Task: estimate the ML-PBEsol result for the (22-1) surface plane of La2ZrPd2C (lanthanum zirconium palladium carbide) [No. 8].
Answer: work function 3.03 eV

Task: estimate the ML-r²SCAN+rVV10 result for the (10-14) surface plane of AgLaTeS [No. 166] (from the bulk band edges).
Answer: ionization energy 5.10 eV